Estimated by a model fitted to DFT

Q: What does surrogate r²SCAN+rVV10 give for PbFCl-type BaHCl(101) covered by cubic ScSe(100) (remark: this method failed a lab check: work of separation)?
A: The work of separation per unit area is 0.59 J/m^2.